A fitted model's guesses for materials that may not exist:

1. Pd7Se4(100) [P2_12_12]/V2O5(001) [P2_1/m] junction: ML-r2SCAN+rVV10 (remark: this method failed a lab check) work of separation 0.74 J/m^2
2. intermetallic Pd2PtAg5 (#139): ML-DFT-r2SCAN plasma frequency 5.97 eV
3. a-B0.8Si0.2O1.6–GaP interface: ML-r2SCAN with hybrid band edges (remark: a learned potential made the glass; this method failed a lab check) conduction band offset (insulator minus the semiconductor) 3.82 eV
4. ScSbO4 (#63): ML-DFT-r2SCAN high-frequency dielectric constant 3.96
5. intermetallic Al6Cu2Sn7 (#12): ML-DFT-r2SCAN modulus of elasticity in shear 23.1 GPa
6. BaFe2GeSiO8 (#2): ML-DFT-r2SCAN estimated band gap Eg 2.45 eV
7. Co(Cr) alloy at 900 K: ML-DFT-r2SCAN grain boundary segregation free energy -0.20 eV
8. Hf-terminated SrHfO3(010) with a K(110) overlayer: ML-r2SCAN+rVV10 with HSE06 band edges ΦBn 0.78 eV